Machine-learning estimates, not calculations

ZnF₂(110) grown on Na₃OCl(110)
functional: ML-estimated r²SCAN+rVV10
interfacial work of separation: 0.7 J/m^2

Pd(111) on Si3N4(0001) (β-silicon nitride structure)
functional: ML-estimated r²SCAN+rVV10
remark: this method failed its lab check
interfacial work of separation: 2.3 J/m^2

BaNb₄O₆(001) grown on ZnSe(110)
functional: ML-estimated r²SCAN+rVV10
remark: this method failed a lab check: work of separation
interfacial work of separation: 0.6 J/m^2

IrGe(001) grown on Co₂Si(101)
functional: ML-estimated r²SCAN+rVV10
interfacial work of separation: 3.8 J/m^2

NbB₂(0001) grown on LaRh₂(111)
functional: ML-estimated r²SCAN+rVV10
interfacial work of separation: 4.2 J/m^2

Im-3m Cs(110) on Fm-3m Ag(110)
functional: ML-estimated r²SCAN+rVV10
interfacial work of separation: 0.8 J/m^2

CuInS₂(101) grown on SrN₆(113)
functional: ML-estimated r²SCAN+rVV10
interfacial work of separation: 0.6 J/m^2

GaAs(110) grown on cubic CdS(100)
functional: ML-estimated r²SCAN+rVV10
interfacial work of separation: 1.1 J/m^2

Pt(111) grown on Cs₂O(0001)
functional: ML-estimated r²SCAN+rVV10
remark: this method failed a lab check: work of separation
interfacial work of separation: 0.9 J/m^2

Cu₂CdGeTe₄(001) grown on PbZrO₃(001)
functional: ML-estimated r²SCAN+rVV10
interfacial work of separation: 0.8 J/m^2

Ho(10-10) grown on tetragonal PbTiO₃(100)
functional: ML-estimated r²SCAN+rVV10
remark: this method failed a lab check: work of separation
interfacial work of separation: 2.8 J/m^2

P4/nmm BiOBr(001) on Pna21 ZnCl2(100)
functional: ML-estimated r²SCAN+rVV10
interfacial work of separation: 0.2 J/m^2

I41md NbAs(001) on R-3c AlF3(01-12)
functional: ML-estimated r²SCAN+rVV10
remark: this method failed a lab check: work of separation
interfacial work of separation: 1.1 J/m^2

Hf₂S(0001) grown on Pd₃Sn(100)
functional: ML-estimated r²SCAN+rVV10
interfacial work of separation: 5.1 J/m^2

Nb₂Se₃(10-1) grown on Pt₂Ge(10-10)
functional: ML-estimated r²SCAN+rVV10
interfacial work of separation: 1.1 J/m^2

LaPb₃(111) grown on hexagonal YSi₂(11-20)
functional: ML-estimated r²SCAN+rVV10
interfacial work of separation: 1.3 J/m^2

Li(110) grown on V₂AlC(10-10)
functional: ML-estimated r²SCAN+rVV10
interfacial work of separation: 1.7 J/m^2

AlSb(110) grown on RbTbS₂(10-14)
functional: ML-estimated r²SCAN+rVV10
interfacial work of separation: 0.5 J/m^2

Ta₃B₂(111) grown on TaB(010)
functional: ML-estimated r²SCAN+rVV10
interfacial work of separation: 5.6 J/m^2

Pm-3m MgPd(111) on P6/mmm TaB2(10-11)
functional: ML-estimated r²SCAN+rVV10
interfacial work of separation: 2.6 J/m^2

BaCu₂S₂(100) grown on AgGaS₂(110)
functional: ML-estimated r²SCAN+rVV10
interfacial work of separation: 1.1 J/m^2

Cr(110)/CeO₂(110) (fluorite type) interface
functional: ML-estimated r²SCAN+rVV10
remark: this method failed a lab check: a work of adhesion's change between two substrates
interfacial work of separation: 2.7 J/m^2

PbClF(001) grown on KZnF₃(110)
functional: ML-estimated r²SCAN+rVV10
interfacial work of separation: 0.6 J/m^2

Cu(001) on CaWO4(001) (scheelite structure)
functional: ML-estimated r²SCAN+rVV10
remark: this method failed a lab check: a work of adhesion's change between two substrates
interfacial work of separation: 0.6 J/m^2